Q: What does an ML model of a learned potential give for a-Si<sub>0.62</sub>La<sub>0.27</sub>Al<sub>0.11</sub>O<sub>x</sub>?
A: The mass per unit volume is 3.5 g/cm³.